Estimated by a model fitted to DFT

According to estimated HSE06, Li at an interstitial site and Cu substituting for Si on neighbouring sites in diamond cubic Si (Fd-3m) has a E_B (neutral) of 1.42 eV.
At the estimated HSE06 level, the Sc_Si substitutional defect directly beside a single N atom replacing Si in orthorhombic Si2N2O (remark: shallow levels aren't counted) shows a ε(-1/-2) − E_V of 3.84 eV.
At the ML-predicted HSE06 level, In replacing a Ge atom paired with a Zn atom occupying a Ge site in germanium (remark: shallow levels aren't counted) shows a position of the -2/-3 level above the VBM of 0.61 eV.
According to estimated HSE06, a nearest-neighbor pair of Sn replacing a Mg atom and a Mn_Mg substitution in rock-salt MgO has a binding energy when E_F lies at the valence band's top of -1.86 eV.
According to ML-estimated HSE06, a complex of a gallium atom occupying an aluminum site and iodine at an oxygen site in θ-Al2O3 (remark: shallow levels aren't counted) has a +1/-1 level relative to the VBM of 5.98 eV.
At the ML-estimated HSE06 level, P substituting for Si and interstitial Li side by side in α-quartz SiO2 shows a binding energy (positive if they attract) (P_Si(-1) + Li_i(+1) → P_Si–Li_i(0)) of 2.1 eV.
At the ML-estimated HSE06 level, an extra, interstitial Be atom beside an In atom occupying a Zr site in monoclinic ZrO2 shows a complex binding energy with E_F at mid-gap of 0.76 eV.
According to surrogate HSE06, the Be_Y-S_O pair in bixbyite Y2O3 has a complex binding energy for total charge +4 of 3.11 eV.
According to estimated HSE06, the La_Hf-Ni_i pair in ferroelectric orthorhombic HfO2 has a binding energy (Fermi level at the conduction band's bottom) of 0.27 eV.
At the surrogate HSE06 level, the B_In-Be_In complex in c-In2O3 (remark: shallow levels aren't counted) shows a +2/+1 thermodynamic level (from VBM) of 0.58 eV.
According to surrogate HSE06, substitutional In on the Ga site in the first coordination shell of the Mo-on-Ga substitution in beta-Ga2O3 (C2/m) has a binding energy (Fermi level at the conduction band's bottom) of 0 eV.
At the ML-estimated HSE06 level, Nb occupying one Ti site next to Mg substituting for Ti in rutile TiO2 (P42/mnm) (remark: shallow levels aren't counted) shows a depth of the -1/-2 level below the CBM of 0.15 eV.
At the ML-HSE06 level, Si at a site normally held by Ce directly beside Cl at a site normally held by O in fluorite CeO2 (remark: shallow levels aren't counted) shows a ε(+4/+3) − E_V of 0.39 eV.
According to ML-HSE06, a nearest-neighbor pair of a Cr interstitial and B on the C site in 4H-SiC (P63mc) (remark: shallow levels aren't counted) has a charge transition level (+1/0) below the conduction band minimum of 1.28 eV.
At the ML-HSE06 level, Ti replacing a Sc atom beside a Ti atom occupying a Sc site in bixbyite Sc2O3 shows an energy lowering upon pairing, Ti_Sc(-1) + Ti_Sc(0) → Ti_Sc–Ti_Sc(-1) of 0.3 eV.
At the ML-estimated HSE06 level, the nearest-neighbour pair of Cu at an interstitial site and interstitial Cu in rutile SnO2 (P42/mnm) (remark: shallow levels aren't counted) shows a transition level above valence band (+2/+1) of 2.74 eV.
At the surrogate HSE06 level, substitutional C on the P site as a nearest neighbour of the Cl_P substitutional defect in zinc-blende GaP shows a binding energy (positive if they attract) (between neutral defects) of 2.09 eV.
According to ML-predicted HSE06, substitutional copper on the zinc sublattice next to interstitial iron in B4 ZnO (remark: shallow levels aren't counted) has a charge transition level (+1/0) below the conduction band minimum of 0.39 eV.
At the surrogate HSE06 level, I substituting for O and the C-on-Sn substitution on neighbouring sites in litharge-type SnO shows a binding energy, neutral complex from neutral partners of 0.95 eV.
At the estimated HSE06 level, C on the O sublattice and an empty O lattice site on neighbouring sites in hexagonal La2O3 shows a pair binding energy at total charge +2 of 0.52 eV.
At the ML-HSE06 level, As on N's site next to Ti on Al's site in wurtzite AlN (P63mc) shows a complex binding energy for total charge 0 of 0.49 eV.
At the surrogate HSE06 level, one Sr atom in place of a host Ge atom immediately neighbouring a single Ge vacancy in rutile GeO2 shows a binding energy of the pair in charge state +1 of 3.27 eV.
At the surrogate HSE06 level, the first-neighbour pair formed by the Si_O substitutional defect and Y at a site normally held by Cu in Cu2O (Pn-3m) (remark: shallow levels aren't counted) shows a transition level above valence band (+2/+1) of 1.25 eV.
At the surrogate HSE06 hybrid DFT level, vanadium at an interstitial site adjacent to a zirconium-on-calcium substitution in calcium fluoride (CaF2) (Fm-3m) shows a binding energy (positive if they attract) (Zr_Ca(+1) + vanadium_i(+1) → Zr_Ca–vanadium_i(+2)) of 0.32 eV.